SrFeCo2 (R-3m, No. 166) by ML-r2SCAN -> Young's modulus 81 GPa
ScTi3 (R-3m, No. 166) by ML-PBEsol -> Young's modulus 102 GPa